Machine-learning estimates, not calculations

- Ag (111) [Fm$\bar{3}$m]/CuInS$_2$ (101) [I$\bar{4}$2d] interface: ML-r²SCAN+rVV10 (remark: this method failed a lab check: work of separation) separation work 1.14 J/m²
- YGa$_2$ (11$\bar{2}$0) [P6/mmm]/PtSb (10$\bar{1}$0) [P6$_3$/mmc] interface: ML-r²SCAN+rVV10 separation work 1.6 J/m²
- MgCu$_2$ (100) [Fd$\bar{3}$m]/AlF$_3$ (10$\bar{1}$4) [R$\bar{3}$c] interface: ML-r²SCAN+rVV10 (remark: this method failed a lab check: work of separation) separation work 0.82 J/m²
- Ce (111)–Mo$_2$C (101) (ζ-Fe2N structure) interface: ML-r²SCAN+rVV10 (remark: this method has passed no lab check, and failed one on pairs that react) ideal work of separation (W$_{sep}$) 3.83 J/m²